Zn₃Ga₆Si₂SnP₁₂ (space group I4̄2m) by ML-r2SCAN+rVV10 -> E_form -0.43 eV/atom
Ga₂O₃ (space group C2/m), Cr dopant on a Ga site by ML-DFT-HSE06 (remark: further charges may be stable) -> (+1/0) charge transition level above the VBM 1.25 eV
antifluorite K₂Te(111)/α-Bi₂Ti₄O₁₁(201) stack by ML-r2SCAN+rVV10 (remark: this method failed a lab check) -> ideal work of separation (W_sep) 0.54 J m-2
Ti₂TaSn₂C₂ (space group R3̄m) by ML-DFT-HSE06 -> predicted energy gap 0.00 eV
MgAu2HfO4 (space group P2/c) by ML-DFT-r2SCAN -> E_form -2.18 eV/atom
Ba2Ga4As4PdO19 (space group P-31m) by ML-DFT-r2SCAN -> E_form -1.85 eV/atom
Ru (space group P63/mmc), dilute Sb solute by ML-DFT-r2SCAN -> impurity solution energy relative to its pure element 1.01 eV
SnBe2Se4 (space group Cccm), (011) surface by ML-r2SCAN+rVV10 -> ionisation energy 6.01 eV